Estimated by a model fitted to DFT

Within ML-estimated r²SCAN+rVV10, YbIn (111) [Pm3̄m] on a MgTa₂O₆ (101) [P4₂/mnm] substrate (remark: this method failed a lab check: work of separation) is found to have a work of separation per unit area of 1.22 J/m^2.

CdSe (101̄0) [P6₃mc] on a BeO (101̄0) [P6₃mc] substrate was studied in ML-estimated r²SCAN+rVV10, where its work of separation per unit area equals 0.42 J/m^2.

HfZrO₄ (001) [P1̄] [baddeleyite (001)] on an AlInN₂ (010) [Pmc2₁] [wurtzite (10-10)] substrate was studied in ML-estimated r²SCAN+rVV10, where its work of separation per unit area equals 1.72 J/m^2.

KAs (010) [P2₁2₁2₁] on a CuInS₂ (101) [I4̄2d] substrate was studied in ML-estimated r²SCAN+rVV10, where its work of separation per unit area equals 0.47 J/m^2.

Within ML-estimated r²SCAN+rVV10, Cmc21 Bi2GeO5(110) on P-43m Cu3TaSe4(110) is found to have a work of separation per unit area of 0.93 J/m^2.

Within ML-estimated r²SCAN+rVV10, Pnnm NiSb2(010) on Cmcm NbB(001) is found to have a work of separation per unit area of 2.3 J/m^2.

Gd₂BiO₂ (103) [I4/mmm] on a WB₂ (0001) [P6₃/mmc] substrate was studied in ML-estimated r²SCAN+rVV10, where its work of separation per unit area equals 2.79 J/m^2.

Fm-3m Au(100) on I4/mmm In(101) was studied in ML-estimated r²SCAN+rVV10, where its work of separation per unit area equals 2.04 J/m^2.

Within ML-estimated r²SCAN+rVV10, ZrRh₃ (100) [Pm3̄m] on a CaZn₂As₂ (101̄1) [P3̄m1] substrate (remark: this method failed a lab check: work of separation) is found to have a work of separation per unit area of 2.61 J/m^2.

Within ML-estimated r²SCAN+rVV10, YCuS₂ (100) [Pnma] on a Ge₃N₄ (101̄0) [P31c] substrate is found to have a work of separation per unit area of 1.6 J/m^2.

Within ML-estimated r²SCAN+rVV10, NiS (112̄0) [R3m] on a La₂O₃ (011̄1) [P3̄m1] substrate (remark: this method failed a lab check: work of separation) is found to have a work of separation per unit area of 0.89 J/m^2.

Na (100) [Im3̄m] on a HfSe₃ (001) [P2₁/m] substrate was studied in ML-estimated r²SCAN+rVV10 (remark: this method failed a lab check: work of separation), where its work of separation per unit area equals 1.15 J/m^2.